# Neural-network predictions for materials that may not exist

ML-DD-RSH-CAM run on CdPbRb2F6 in Fm-3m, V(Rb) defect (remark: further charges may be stable) finished: transition level above valence band (+1/0) = 1.0 eV
ML-DD-RSH-CAM run on AlTaO4 (aluminum orthotantalate) in I4_1md, V(O) defect (remark: further charges may be stable) finished: transition level above valence band (+1/0) = 4.9 eV
ML-HSE run on Co2TaYSb2 in Pmn2_1, Ta(i) defect (remark: further charges may be stable) finished: transition level above valence band (+1/0) = 1.1 eV
ML-HSE run on SnBeAg2Se4 in I-4, Al(Be) defect (remark: further charges may be stable) finished: transition level above valence band (+1/0) = 1.5 eV